Approximate values: calculated results with some random noise added.

Next is Fm-3m NdTe(100) on P-3m1 Mg3Nb6O11(01-12) (remark: this method failed a lab check: a barrier's change between two metals on one substrate; 4f levels left out), where approximate r²SCAN+rVV10 with HSE06 band edges puts the hole barrier at about 0.99 eV.
For the hole barrier of YZn3 on Si(110) (remark: this method failed its lab check), approximate r²SCAN with HSE06 band edges yields about 0.9 eV.
In the approximate r²SCAN with HSE06 band edges description of ScNi on c-BN(110) (remark: this method failed its lab check), the hole barrier is 2.87 eV.
Question: For Ga0.7Zr0.3O1.65 on SiGe (remark: a learned potential made the glass; this method failed its lab check), what is the hole barrier in approximate r²SCAN with hybrid band edges? Answer: about 3.32 eV.
The approximate r²SCAN with hybrid band edges result for the hole barrier of amorphous Ca2Nb2O7 on Si (remark: a learned potential made the glass; this method failed its lab check) is about 4.0 eV.
System: NiSi on Si(110), with F segregated at the interface (remark: this method failed its lab check); functional: approximate r²SCAN with HSE06 band edges; hole barrier: about 0.84 eV.
Applied to MgPd on 3C-SiC(001) (remark: this method failed its lab check), approximate r²SCAN with HSE06 band edges gives the hole barrier as 2.01 eV.
The approximate r²SCAN+rVV10 with HSE06 band edges value of the hole barrier for trigonal HfTe2(0001)/triclinic Fe3Al2Si3(001) (remark: this method failed a lab check: a barrier's change between two metals on one substrate) is about 0.10 eV.
If approximate r²SCAN+rVV10 with HSE06 band edges is used for CdI2-type PdTe2(0001)/orthorhombic perovskite YScO3(110) (remark: this method failed a lab check: a barrier's change between two metals on one substrate), the resulting hole barrier is 2.17 eV.
Note on Ta on ZnO(0001) (remark: this method failed its lab check): hole barrier with approximate r²SCAN with HSE06 band edges is about 2.7 eV.
If approximate r²SCAN+rVV10 with HSE06 band edges is used for P4/mmm CoPt(100) on P4mm PbTiO3(100) (remark: this method failed a lab check: a barrier's change between two metals on one substrate), the resulting hole barrier is 2.45 eV.
The approximate r²SCAN+rVV10 with HSE06 band edges functional places the hole barrier for Pm-3m Ti3AlN(110) on I-43d Sc4C3(110) (remark: this method failed a lab check: a barrier's change between two metals on one substrate) at about 1.1 eV.
Entry for hexagonal Hf(10-11)/cubic PbSe(100) (remark: this method failed a lab check: a barrier's change between two metals on one substrate): approximate r²SCAN+rVV10 with HSE06 band edges hole barrier = about -0.20 eV.
